These calculated values have been blurred a little, so none is exact

approximate HSE06 predicts that substitutional S on the O site and the Cu_i defect side by side in monoclinic HfO2 [P21/c] (remark: a level of S_O–Cu_i may be missing) has a binding energy (positive if they attract) (Fermi level at mid-gap) of 1.03 eV.

approximate HSE06 predicts that the Li_i defect adjacent to a vacant Si site in diamond cubic Si [Fd-3m] (remark: the atom fills the vacancy) has a ε(0/-1) referenced to the valence band edge of 0.54 eV.

approximate HSE06 predicts that substitutional lanthanum on the aluminum sublattice next to silicon on the aluminum site in alpha-Al2O3 [R-3c] has a +1/-1 level, VBM-referenced of 6.86 eV.

approximate HSE06 predicts that the nearest-neighbour pair of the H interstitial and an extra O atom between lattice sites in InGaZnO4 [P2/m] (an ordered alloy) has a fixed-charge binding energy (q = +1) of -0.03 eV.

approximate HSE06 gives Si on the Al sublattice next to Hf on the Al sublattice in wurtzite AlN a binding energy with the Fermi level at mid-gap of -0.52 eV.